# Values estimated by a neural network

[ML-r2SCAN with HSE06 band edges] cubic magnesium phosphide, Si incorporated on the P sublattice (remark: further charges may be stable): acceptor ionization energy (0/-1) = 1.04 eV